Machine-learning estimates, not calculations

When an extra Ni atom between lattice sites directly beside the Al vacancy in θ-Al2O3 (C2/m) is calculated with ML-predicted HSE06, the binding energy evaluated at mid-gap is 3.32 eV.
When H at an interstitial site and Zn on the Hf sublattice side by side in Hf0.5Zr0.5O2 in hafnia's polar orthorhombic form, with Hf and Zr in alternate (001) planes is calculated with estimated HSE06, the energy gain upon Zn_Hf(+1) + H_i(+1) → Zn_Hf–H_i(+2) is 0.47 eV.
When hafnium-site lithium adjacent to a vanadium interstitial in polar orthorhombic HfO2 (Pca21, orthorhombic) is calculated with ML-HSE06 hybrid DFT, the pairing energy for Fermi level at the conduction band minimum (positive if bound) is -0.73 eV.
We ran surrogate HSE06 on the Cd_In substitutional defect and substitutional Zr on the In site on neighbouring sites in cubic InP (F-43m) and found that its charge-conserving binding energy for Cd_In(-1) + Zr_In(+1) → Cd_In–Zr_In(0) is 0.32 eV.
When Nb occupying one Si site next to O substituting for N in orthorhombic Si2N2O is calculated with estimated HSE06, the binding energy of the -2 complex is 0.68 eV.
We ran ML-predicted HSE06 on a single Be interstitial in the first coordination shell of a single C atom replacing Zn in cubic ZnSe and found that its pair binding energy (C_Zn(-1) + Be_i(0) → C_Zn–Be_i(-1)) is 2.87 eV.
When interstitial Li next to interstitial Mn in monoclinic Ga2O3 is calculated with surrogate HSE06, the binding energy (positive if they attract) (Fermi level at the conduction band's bottom) is 0.17 eV.
When substitutional Ag on the Si site and the Cu interstitial side by side in diamond cubic Si is calculated with ML-predicted HSE06, the Fermi-level-dependent binding energy at the conduction band's bottom is 1.25 eV.
We ran ML-predicted HSE06 on a nearest-neighbor pair of sulfur replacing a carbon atom and barium substituting for silicon in 4H-SiC and found that its binding energy (positive if they attract) (Ba_Si(-1) + S_C(+2) → Ba_Si–S_C(+1)) is 1.85 eV.
We ran ML-predicted HSE06 on the nearest-neighbour configuration of substitutional Sc on the Ga site and Sr occupying one Ga site in wurtzite GaN and found that its neutral complex dissociation energy is 0.06 eV.
When the first-neighbour pair formed by the F-on-O substitution and Ca occupying one Zn site in InGaZnO4 (P2/m) (an ordered alloy) is calculated with ML-estimated HSE06, the pair binding energy for a Fermi level at the conduction band's bottom is 0.18 eV.
We ran ML-predicted HSE06 on a vacant N site immediately neighbouring Se occupying one N site in wurtzite AlN (P63mc) and found that its pair binding energy (Se_N(+1) + v_N(-1) → Se_N–v_N(0)) is 1.52 eV.
We ran ML-HSE06 on Na on Zn's site next to Ti on Zn's site in zinc-blende ZnS (F-43m) and found that its binding energy in the neutral charge state is 2.66 eV.
When the nearest-neighbour configuration of the N interstitial and Sb on the Zr sublattice in baddeleyite (ZrO2) is calculated with surrogate HSE06, the pair binding energy at total charge -3 is -0.07 eV.
When the C_Zn substitutional defect adjacent to substitutional In on the Zn site in wurtzite ZnO (P63mc) is calculated with estimated HSE06, the pair binding energy (C_Zn(0) + In_Zn(+1) → C_Zn–In_Zn(+1)) is 0.49 eV.
When the Ca-on-Si substitution with the Ca_Si substitutional defect as its nearest neighbour in α-quartz SiO2 is calculated with surrogate HSE06, the binding energy of the complex formed via Ca_Si(-2) + Ca_Si(-1) → Ca_Si–Ca_Si(-3) is -0.32 eV.
We ran estimated HSE06 on lithium in place of one boron atom beside a Ge_B substitution in bulk hexagonal BN and found that its neutral binding energy is 3.3 eV.
We ran surrogate HSE06 on the P_Ge-Ru_Ge pair in SiGe, ordered as zinc blende (the real alloy is random) and found that its neutral binding energy is 0.44 eV.
When a complex of the vanadium interstitial and an iron dopant on a titanium site in tetragonal SrTiO₃ is calculated with estimated hybrid DFT (HSE06), the complex binding energy (positive = bound) for (Fe_Ti–vanadiumᵢ)⁺³ formed from Fe_Ti⁰ + vanadiumᵢ⁺³ is 0.4 eV.
When a nearest-neighbor pair of S at a F site and Li substituting for Ca in fluorite CaF2 is calculated with ML-HSE06, the complex binding energy for total charge 0 is 1.67 eV.
When La occupying one Sn site and one Be atom in place of a host Sn atom side by side in rutile SnO2 is calculated with ML-estimated HSE06, the binding energy associated with Be_Sn(-2) + La_Sn(-1) → Be_Sn–La_Sn(-3) is -0.26 eV.
When the Al_Mo-Nb_Mo pair in 2H-MoS2 (P63/mmc) is calculated with ML-HSE06, the binding energy of the neutral pair is -0.09 eV.
When the Ca_Al-H_i pair in zinc-blende AlAs (F-43m) is calculated with surrogate HSE06, the binding energy for all-neutral constituents is 2.32 eV.
We ran ML-HSE06 on B on Ga's site next to P on As's site in zinc-blende GaAs (F-43m) and found that its energy lowering upon pairing, B_Ga(0) + P_As(0) → B_Ga–P_As(0) is -0.12 eV.
When F at an interstitial site with the Mn_i defect as its nearest neighbour in bixbyite In2O3 (Ia-3) is calculated with ML-estimated HSE06, the energy gain upon F_i(-1) + Mn_i(+3) → F_i–Mn_i(+2) is 1.33 eV.
We ran ML-estimated HSE06 on an interstitial F atom as a nearest neighbour of the P_i defect in zinc-blende GaP and found that its energy gain upon F_i(+1) + P_i(+1) → F_i–P_i(+2) is 0.88 eV.
When the first-neighbour pair formed by a single Mg atom replacing Zr and In on the Zr sublattice in zircon (ZrSiO4) is calculated with surrogate HSE06, the binding energy associated with In_Zr(0) + Mg_Zr(0) → In_Zr–Mg_Zr(0) is 0.63 eV.